| Compound | Space group | Theory | Result |
|---|---|---|---|
| tetragonal Ni4YSb2 | I4/mcm | ML-r²SCAN | daylight through a 10 nm film 33.0 % |
| orthorhombic Pd2Zr2Si | Amm2 | ML-r²SCAN | formation energy with spin-orbit coupling -0.80 eV/atom |